Estimates from a network trained on simulations for materials that may not exist (not first-principles results)

compound; space group; functional; vibrational contribution to the free energy at 100 K [meV/atom]
AlRbCl₄; C2/c; ML-r²SCAN+rVV10; 26.2
PdAu₂Sc; Pmm2; ML-r²SCAN; 14.9